- Co6Si9Sb4Te15 (P2_1/m), (1 0 0) face: ML-DFT-r2SCAN surface energy 0.25 J/m2
- GdB2 on H-terminated diamond(001): ML-DFT-r2SCAN interface energy 1.76 J/m²
- TiSi2 on GaN(10-10): ML-DFT-r2SCAN interface energy 1.19 J/m²
- Y3InC (Pm-3m): ML-r2SCAN, quasi-harmonic to first order mean linear thermal expansion at 300 K by r2SCAN 7.9 10⁻⁶/K
- amorphous Fe47B17Ti15Si21: ML-DFT-r2SCAN (remark: a learned potential made the glass) formation energy -0.18 eV/atom
- K3GeAs3 (P63/mmc), (21-30) surface: ML-r2SCAN+rVV10 surface energy 0.38 J/m2
- largely disordered AlAu/Al2O3: ML-DFT-r2SCAN (remark: a learned potential made the glass) unrelaxed work of separation 1.92 J/m²
- Pm-3m PaIr3 (110) on Fm-3m Rb2Te (111): ML-r2SCAN+rVV10 with HSE06 band edges (remark: this method failed a lab check) electron barrier 0.22 eV
- K2PaF7 (potassium heptafluoroprotactinate(V)) (C2/c), (1 0 -1) face: ML-DFT-r2SCAN surface energy 0.27 J/m2
- Rb(OF2)(PF6) (P2_1/m): ML-r2SCAN+rVV10 bulk modulus 14.5 GPa
- Fm-3m PbF2 (110)/Pm-3m SrTiO3 (110) junction: ML-r2SCAN+rVV10 with HSE06 band edges valence offset (film less substrate) -0.95 eV
- SnCdSe3 (P2_1/c): ML-r2SCAN+rVV10 mean electron effective mass 0.250 m_e
- KTaO3/LaScO3 heterojunction grown on Ba0.5Pb0.5Hf0.75Ti0.25O3(001): an ML model of a dielectric-dependent hybrid with spin–orbit coupling (remark: this method failed a lab check) electron barrier from the first layer into the second 2.45 eV
- Hf3Nb3NiGe3Ru6 (Fm-3m): ML-DFT-r2SCAN shear modulus 90 GPa
- bilayer MnMgTe4: ML-r2SCAN+rVV10 (remark: this method failed a lab check) work of separation 0.392 J/m²
- Hf8Al9P2C9 (P3), (10-11) surface: ML-DFT-r2SCAN surface energy 1.88 J/m2